# Surrogate-model predictions for known or invented materials (not simulated directly)

| formula | space group | functional | magnetization [T] |
|---|---|---|---|
| UAlN₂ | Fmmm | ML-r2SCAN meta-GGA | 0.392 |